Crystal	Symmetry	Case	Functional	Remark	Result
Fe(110) grown on SnTe(100)	-	-	ML-r²SCAN+rVV10	this method failed a lab check	ideal work of separation (W_sep) 2.07 J/m^2
(10-12) trigonal Sn4Rh surface	P3121	-	ML-DFT (r2SCAN)	-	γ_surf 0.69 J/m^2
(211) cubic WNiSr2O6 surface	Fm-3m	from the bulk band edges	ML-hybrid DFT (HSE06)	-	ionisation energy 6.64 eV
amorphous Si0.38Al0.35Hf0.18Lu0.09O0.781N0.666	-	-	ML-r²SCAN with HSE06's shift	a learned potential made the glass; this method failed a lab check	predicted Tauc band gap 4.22 eV
Tl(0001)/YAlO3(010) (orthorhombic perovskite structure) interface	-	-	ML-r²SCAN+rVV10	this method failed a lab check	separation work 1.22 J/m^2
hexagonal Zr5Ag	P6/mmm	-	ML-DFT (r2SCAN)	-	predicted VBM–CBM gap 0.00 eV
amorphous As30Te67Se3 (at.%)	-	-	ML-r²SCAN with HSE06's shift	a learned potential made the glass; this method failed a lab check	predicted Tauc band gap 0.64 eV
Cs2UNb7CrB2	Pnma	(103) surface	ML-DFT (r2SCAN)	-	workfunction 2.67 eV
orthorhombic Au4Pt12Ir2Ca17	Immm	-	ML-DFT (r2SCAN)	-	room-temperature resistivity 11.3 micro-ohm cm
ErS/GaSb(001) Schottky contact	-	-	ML-r²SCAN with HSE06 band edges	this method failed a lab check; 4f levels left out	n-type barrier height 0.53 eV
Mo5Si3(100) grown on Cu2GeTe3(010)	-	-	ML-r²SCAN+rVV10	this method failed a lab check	ideal work of separation (W_sep) 2.22 J/m^2
Ti3Pt5/ZnTe(001) Schottky contact	-	-	ML-DFT (r2SCAN)	-	specific interfacial energy 1.10 J/m^2